Values estimated by a neural network for possibly hypothetical materials.

With ML-r²SCAN+rVV10 with HSE06 band edges, we obtain for Cc Ga2Se3(010) on C2/m AlWO4(20-1) a barrier height for holes going from Ga2Se3 to AlWO4 of 1.48 eV. Calculations on magnesium incorporated on the calcium sublattice in fluorite calcium fluoride with ML-DD-RSH-CAM (remark: further charges may be stable) yield a trap level E_t − E_v (1+/0) of 3.47 eV.